amorphous Zn78W12Ag7Ta3 oxide was studied in ML-r2SCAN (remark: a learned potential made the glass), where its static dielectric constant equals 15.1.
non-crystalline 28.1La2O3–51.9ZrO2–15.6Y2O3–4.4Ta2O5 (mol%) was studied in ML-r2SCAN (remark: a learned potential made the glass), where its static dielectric constant equals 23.3.
non-crystalline 75.8SiO2–12.4B2O3–11.8Al2O3 (mol%) was studied in ML-r2SCAN (remark: a learned potential made the glass), where its static dielectric constant equals 4.14.
Within ML-r2SCAN, amorphous Al oxynitride with 90% N (remark: a learned potential made the glass) is found to have a static dielectric constant of 10.3.